Calculated results with some random noise added

Compound; Case; Functional; Result
polar orthorhombic HfO2; Si-on-Hf substitution in the first coordination shell of substitutional Ta on the Hf site; approximate HSE06; association energy for Si_Hf(0) + Ta_Hf(+1) → Si_Hf–Ta_Hf(+1) 0.1 eV
silicon; Au at a site normally held by Si adjacent to a single Ga atom replacing Si; approximate HSE06; binding energy (Fermi level at mid-gap) 0.95 eV
θ-Al2O3; vacancy of O next to interstitial H; approximate HSE06; binding energy (positive if they attract) (v_O(+2) + H_i(+1) → v_O–H_i(+3)) -1.02 eV